Rough figures, taken from calculations and perturbed at random

formula & space group & case & theory & transition level below conduction band (0/-1) [eV] \\
\hline
diamond cubic silicon & Fd-3m, No. 227 & Zn_Si-V_Si & approximate DFT-HSE06 & 0.92 \\